Estimates, from a fitted model

Per our discussion, CaSiAg2Se4 (I222, orthorhombic) has an ML-estimated band gap energy of 1.8 eV.
HOZrN has an ML-estimated highest optical phonon frequency of 2545 cm⁻¹.
Ce0.6La0.4O1.875 [Fm-3m, cubic] datasheet
ML-estimated enthalpy of formation from the elements (typ.): -3.76 eV/atom
Correction: the ML-estimated formation energy of Si2PtO5 is -2.34 eV per atom.